Task: estimate the ML-DD-RSH-CAM result for the Si_Al defect in monoclinic Al2GaN3 (space group Cm) (remark: further charges may be stable).
Answer: (+/0) donor level above the valence band 5.42 eV

Q: What does ML-r2SCAN with HSE06 band edges give for the V_Ge defect in triclinic SnTiCa2Ge2O10 (space group P-1) (remark: further charges may be stable)?
A: The (+/0) donor level above the valence band is 2.00 eV.

Task: estimate the ML-r2SCAN with HSE06 band edges result for the N_i defect in monoclinic Be2CaGe3N6 (space group C2/c) (remark: further charges may be stable).
Answer: (+/0) donor level above the valence band 1.51 eV

Q: What does ML-HSE06 hybrid DFT give for interstitial vanadium in fergusonite-type VYO4 (remark: further charges may be stable)?
A: The (+/0) donor level above the valence band is 3.17 eV.

Q: What does ML-HSE06 hybrid DFT give for the Ge_Sb defect in cubic PdYSb (space group F-43m) (remark: further charges may be stable)?
A: The (+/0) donor level above the valence band is 0.01 eV.

Q: What does ML-r2SCAN+rVV10 with HSE06 band edges give for Hg on Cd's site in Cd3HgSe4 (space group Pmn21) (remark: further charges may be stable)?
A: The (+/0) donor level above the valence band is 0.01 eV.

Task: estimate the ML-HSE06 hybrid DFT result for the V_O defect in triclinic Ga2Al4O9 (space group P-1) (remark: further charges may be stable).
Answer: (+/0) donor level above the valence band 3.30 eV

Task: estimate the ML-HSE06 hybrid DFT result for Cl on Se's site in Zn2SeS (space group P-4m2) (remark: further charges may be stable).
Answer: (+/0) donor level above the valence band 2.71 eV

Task: estimate the ML-r2SCAN with HSE06 band edges result for the O_i defect in monoclinic NbO2I (space group Cm) (remark: further charges may be stable).
Answer: (+/0) donor level above the valence band 0.44 eV

Task: estimate the ML-DD-RSH-CAM result for the Ti_Al defect in orthorhombic AlAuTe2 (space group Ibam) (remark: further charges may be stable).
Answer: (+/0) donor level above the valence band 0.21 eV

Task: estimate the ML-DD-RSH-CAM result for the Si_Sc defect in rhombohedral ScSiS3 (space group R-3) (remark: further charges may be stable).
Answer: (+/0) donor level above the valence band 2.24 eV

Q: What does ML-DD-RSH-CAM give for Hf on Ca's site in CaLu2O4 (space group Pnma) (remark: further charges may be stable)?
A: The (+/0) donor level above the valence band is 5.93 eV.

Task: estimate the ML-HSE06 hybrid DFT result for the S_Ga defect in orthorhombic AgGaLa2S6 (space group Pmmn) (remark: further charges may be stable).
Answer: (+/0) donor level above the valence band 0.58 eV

Task: estimate the ML-r2SCAN+rVV10 with HSE06 band edges result for the Cl_Se defect in cubic HfSe2 (space group Fd-3m) (remark: further charges may be stable).
Answer: (+/0) donor level above the valence band 0.95 eV

Task: estimate the ML-r2SCAN with HSE06 band edges result for the Fe_V defect in monoclinic VAgO3 (space group Cm) (remark: further charges may be stable).
Answer: (+/0) donor level above the valence band 0.66 eV

Q: What does ML-HSE06 hybrid DFT give for the Ge_As defect in orthorhombic SrAs10 (space group Cmc21) (remark: further charges may be stable)?
A: The (+/0) donor level above the valence band is 0.34 eV.

Task: estimate the ML-DD-RSH-CAM result for the K_Sr defect in orthorhombic GaScSr2O5 (space group Imma) (remark: further charges may be stable).
Answer: (+/0) donor level above the valence band 0.76 eV

Task: estimate the ML-r2SCAN with HSE06 band edges result for the V_Al defect in cubic ordered In0.25Al0.75N (space group P-43m) (remark: further charges may be stable).
Answer: (+/0) donor level above the valence band 1.56 eV

Task: estimate the ML-r2SCAN with HSE06 band edges result for Cs vacancy in Cs3Ba3V2ZnSe10 (space group C2/m) (remark: further charges may be stable).
Answer: (+/0) donor level above the valence band 0.24 eV

Task: estimate the ML-r2SCAN with HSE06 band edges result for S on O's site in Li2O2 (space group P63/mmc) (remark: further charges may be stable).
Answer: (+/0) donor level above the valence band 0.88 eV

Task: estimate the ML-r2SCAN with HSE06 band edges result for the F_S defect in tetragonal Ag2S (space group P4/nmm) (remark: further charges may be stable).
Answer: (+/0) donor level above the valence band 1.01 eV

Task: estimate the ML-r2SCAN with HSE06 band edges result for Eu on Sc's site in Sc3InS6 (space group R3) (remark: further charges may be stable).
Answer: (+/0) donor level above the valence band 0.13 eV

Q: What does ML-r2SCAN with HSE06 band edges give for the Ag_i defect in monoclinic AgN2O6 (space group P21/c) (remark: further charges may be stable)?
A: The (+/0) donor level above the valence band is 1.69 eV.

Q: What does ML-HSE06 hybrid DFT give for the Si_Al defect in trigonal AlBe2CuO4 (space group P-3m1) (remark: further charges may be stable)?
A: The (+/0) donor level above the valence band is 3.82 eV.

Q: What does ML-HSE06 hybrid DFT give for the N_B defect in monoclinic In7BN8 (space group Cm) (remark: further charges may be stable)?
A: The (+/0) donor level above the valence band is 0.93 eV.

Q: What does ML-HSE06 hybrid DFT give for the Cl_O defect in orthorhombic Au2O3 (space group Fdd2) (remark: further charges may be stable)?
A: The (+/0) donor level above the valence band is 1.81 eV.

Q: What does ML-HSE06 hybrid DFT give for the Mg_Cu defect in chalcopyrite-type CuPN2 (remark: further charges may be stable)?
A: The (+/0) donor level above the valence band is 3.32 eV.

Q: What does ML-r2SCAN with HSE06 band edges give for the S_N defect in monoclinic RbC4N5 (space group P21/c) (remark: further charges may be stable)?
A: The (+/0) donor level above the valence band is 2.83 eV.

Task: estimate the ML-r2SCAN with HSE06 band edges result for the Al_Zn defect in rhombohedral ordered Cd0.8Zn0.2S (space group R3m) (remark: further charges may be stable).
Answer: (+/0) donor level above the valence band 2.15 eV

Q: What does ML-r2SCAN+rVV10 with HSE06 band edges give for the H_i defect in rhombohedral AlHgAsSe (space group R3m) (remark: further charges may be stable)?
A: The (+/0) donor level above the valence band is 1.17 eV.

Task: estimate the ML-HSE06 hybrid DFT result for O on N's site in InGa3N4 (space group P-43m) (remark: further charges may be stable).
Answer: (+/0) donor level above the valence band 2.14 eV

Task: estimate the ML-r2SCAN with HSE06 band edges result for Sn on Bi's site in Tm3Cu3Bi4 (space group I-43d) (remark: further charges may be stable; 4f levels left out).
Answer: (+/0) donor level above the valence band 0.06 eV